# Approximate values from a learned model for materials that may not exist

## tetragonal Li₈OS₃ (I4/mmm)
ML-DFT-r2SCAN results
static dielectric constant κ: 9.8

## monoclinic MnNb₄O₁₂ (Pm)
ML-DFT-HSE06 results
static dielectric constant κ: 37.7

## monoclinic CsKCd₂Cl₄F₂ (P2₁/m)
ML-DFT-r2SCAN results
static dielectric constant κ: 7.9

## tetragonal Sr₃La₂O₆ (I4/mmm)
ML-DFT-r2SCAN results
static dielectric constant κ: 32.6

## CaTi4O8 (P-1)
ML-r2SCAN+U and HSE06 results
static dielectric constant κ: 21.2

## monoclinic Rb₃AlRh₂O₆ (Pm)
ML-DFT-r2SCAN results
static dielectric constant κ: 9.5

## triclinic Sc₄GaCu₂SbO₁₂ (P1)
ML-r2SCAN+U and HSE06 results
static dielectric constant κ: 16.2

## monoclinic Na₂CeCdO₄ (P2/m)
ML-r2SCAN and HSE06 results
static dielectric constant κ: 15.4

## hexagonal Sr₄Ta₃Nb₃O₁₉ (P6₃mc)
ML-DFT-r2SCAN results
static dielectric constant κ: 66

## BaBi2Te4 (Immm)
ML-r2SCAN+rVV10 results
static dielectric constant κ: 60.1

## monoclinic NiS₂O₃·2H₂O (P2₁/c)
ML-r2SCAN+D4 results
static dielectric constant κ: 5.74

## monoclinic Cd₂Zn₂S₃Se (C2)
ML-r2SCAN and r2SCAN+rVV10 results
static dielectric constant κ: 9.0

## monoclinic KEuCr₂O₈ (C2/m)
ML-DFT-HSE06 results
static dielectric constant κ: 8.2

## CaMgRh2O5 (Cmcm)
ML-r2SCANh results
static dielectric constant κ: 14.4

## tetragonal CuGaSnTe₄ (I-4)
ML-r2SCAN and r2SCAN+rVV10 results
static dielectric constant κ: 14.9

## monoclinic Sr₂TiMoO₆ (P2₁/c)
ML-r2SCAN+U and HSE06 results
static dielectric constant κ: 39.7

## dolomite-type CaSn(BO₃)₂
ML-r2SCANh results
static dielectric constant κ: 8.3

## monoclinic NaCaGeO₃(OH) (P2₁)
ML-DFT-r2SCAN results
static dielectric constant κ: 8.9

## tetragonal IrGe₂F₈ (P4₂nm)
ML-r2SCAN and r2SCAN+rVV10 results
static dielectric constant κ: 8.0

## rhombohedral Ca₃GaRhO₆ (R3m)
ML-DFT-r2SCAN results
static dielectric constant κ: 13.9

## tetragonal Hf₂Pt₂GaSb (I-42d)
ML-DFT-r2SCAN results
static dielectric constant κ: 19.5

## triclinic Tl₃In₂H₅Se₅O₅ (P1)
ML-DFT-r2SCAN results
static dielectric constant κ: 15.8

## LuCu2ScS4 (Pmc21)
ML-r2SCANh results
static dielectric constant κ: 14.4

## monoclinic Ir₂(Tc₂O₅)(TcO₃)₂ (C2/c)
ML-DFT-r2SCAN results
static dielectric constant κ: 21.7